Predictions of a model fitted to DFT for possibly hypothetical materials (not simulated directly).

[ML-r²SCAN+rVV10 with HSE06 band edges] film of orthorhombic BaCu2S2(100) on rhombohedral LaAlO3(10-14): VBO (film relative to the substrate) = 2.93 eV